Assume the ML-estimated C11 of Ti(MoS4)2 is 76 GPa.